At the ML-r2SCAN meta-GGA level, Ti3Ge2As2Ru5 (P-6m2) shows a plasma frequency ωp of 2.58 eV.
According to ML-r2SCAN meta-GGA, U9In8As4 (112) (I4_1/a) has an electron work function of 3.64 eV.